At the ML-DFT-r2SCAN level, tantalum in tungsten at 700 K shows a Gibbs free energy of grain boundary segregation of -0.20 eV.

According to ML-r2SCAN+rVV10, the orthorhombic Ca3GeSe4(001) surface (space group Pmmm) has a specific surface energy of 0.52 J m⁻².

At the ML-r2SCAN+rVV10 with HSE06 band edges level, monolayer BiOI on AuAl2(111) (remark: this method failed a lab check) shows an electron barrier height of -0.55 eV.

At the ML-r2SCAN with HSE06 band edges level, O-terminated diamond (100) with an Os overlayer (remark: this method failed a lab check) shows an electron barrier height of 3.24 eV.

According to ML-DFT-HSE06, monoclinic Na3Ag3Sc4O9 (space group P21/m) (remark: without LO-TO splitting) has a highest Γ-point phonon frequency of 686 1/cm.

According to ML-DFT-r2SCAN, Co/Nb site exchange in cubic Co2NbSn (charge: 0) has a formation energy of a close antisite pair of 1.60 eV.

According to ML-r2SCAN, from the Fermi surface, cubic RuY (space group Pm-3m) has a mean plasma energy ħω_p of 7.20 eV.

At the ML-r2SCAN+rVV10 level, BiMg2Se3F (space group R-3) shows an estimated bandgap of 1.56 eV.

According to ML-r2SCAN on a learned potential's paths, Ag_i diffusion in rhombohedral AgTlO2 (space group R-3m) (ion charge: 1, path: the easiest) has a migration barrier Em of 0.12 eV.

According to ML-r2SCAN+U, rhombohedral CoMn2TiO6 (space group R3) has an electron band mass of 2.8 m_e.

At the ML-r2SCAN with HSE06 band edges level, LaRu2 on α-Ga2O3(0001) (remark: this method failed a lab check) shows an electron barrier height of 0.25 eV.

According to ML-DFT-r2SCAN, orthorhombic LaYSc8Au8S19 (space group Ama2) has a formation energy from the elements of -1.51 eV atom⁻¹.